Machine-learning estimates, not calculations

formula, space group, system, functional, remark, result
4H-SiC, -, aluminum atom occupying a silicon site next to a Ni_i interstitial, ML-HSE06, shallow levels aren't counted, (+1/0) level measured from the valence band maximum 0.65 eV
monoclinic HfO2, -, Cd_Hf substitutional defect with an empty O lattice site as its nearest neighbour, ML-predicted HSE06, shallow levels aren't counted, location of ε(0/-2) above the valence band edge 4.2 eV
monoclinic ZrO2, -, carbon atom at an interstitial site beside a Ta_Zr substitution, surrogate HSE06, shallow levels aren't counted, ε(+2/+1) above the valence band maximum 2.78 eV
monoclinic Ga2O3, -, Sc at a site normally held by Ga paired with C substituting for O at nearest-neighbour distance, ML-HSE06, shallow levels aren't counted, ε(-1/-2) above the valence band maximum 3.91 eV
α-Al2O3, -, Cd on Al's site next to Hf on Al's site, ML-HSE06, shallow levels aren't counted, position of the -1/-2 level above the VBM 7.64 eV
HfZrO4, Pc, "Ti on Hf's site next to W on Hf's site, an ordered alloy", ML-estimated HSE06, shallow levels aren't counted, ε(+2/+1) above the valence band maximum 3.18 eV
wurtzite AlN, P63mc, first-neighbour pair formed by Zr at a site normally held by Al and the As_N substitutional defect, ML-HSE06, shallow levels aren't counted, +2/+1 thermodynamic level (from VBM) 0.74 eV
α-quartz SiO2, -, Zn_Si substitution next to substitutional Zr on the Si sublattice, surrogate HSE06, shallow levels aren't counted, thermodynamic -1/-2 level above the valence band 3.1 eV